Learned estimates of DFT results for possibly hypothetical materials (not simulated directly):

* monoclinic NaAgAs2Se6 (space group C2/c): ML-DFT-r2SCAN (remark: without LO-TO splitting) top optical phonon 289 cm⁻¹
* tetragonal MoHfSnO6 (space group P42nm): ML-r²SCAN+U (remark: without LO-TO splitting) top optical phonon 785 cm⁻¹
* orthorhombic Mo5Y4BrN9 (space group Cmmm): ML-DFT-r2SCAN (remark: without LO-TO splitting) top optical phonon 757 cm⁻¹
* Sr6CdZr(AlO3)6 (space group R-3): ML-DFT-r2SCAN (remark: without LO-TO splitting) top optical phonon 925 cm⁻¹